ML-estimated forbidden gap (Ni2HgS3): 1.2 eV
Lab notebook, p. 12: ZnGa4CuO8, ML-estimated band gap = 3.0 eV
Keep in mind that the ML-estimated band gap of Sb1.96Bi0.04S3 is 1.81 eV.
At ambient conditions the ML-estimated band gap of Hg0.92Mn0.08I2 is 4.3 electron volts.